Calculated results with some random noise added

Formula & Space group & System & Functional & Remark & ε(0/-) − E$_v$ [eV] \\
\hline
hafnium oxide (HfO$_2$) & Pca2$_1$ & Hf-site Zr complexed with a Hf vacancy & approximate HSE & Zr_Hf–v_Hf(0) has rearranged away from the named sites; the host may rearrange around Zr_Hf–v_Hf(0); the host may rearrange around Zr_Hf–v_Hf(-1); Zr_Hf–v_Hf can rearrange into a lower defect & 1.7 \\